Calculated results with some random noise added

Formula, Case, Functional, Remark, Result
α-quartz SiO2, Ge substituting for Si paired with a vacancy on the Si site, approximate HSE06, Ge_Si–v_Si can rearrange into a lower defect, neutral binding energy 0.65 eV
"Hf0.5Zr0.5O2 in hafnia's polar orthorhombic form, with Hf and Zr in alternate (001) planes", N atom occupying an O site, approximate HSE06, -, E(+3/+2) − E_VBM 1.94 eV
monoclinic HfO2, substitutional Sr on the Hf site and an extra H atom between lattice sites on neighbouring sites, approximate HSE06, the host may rearrange around Sr_Hf–H_i(+2); a lower state of Sr_Hf–H_i(+2) may be missing; the host may rearrange around Sr_Hf(+2), equilibrium binding energy at the host's own trapped hole's level -0.22 eV
zinc-blende GaP, nearest-neighbour pair of Si substituting for Ga and Te occupying one P site, approximate HSE06, -, binding energy of the +2 complex -0.56 eV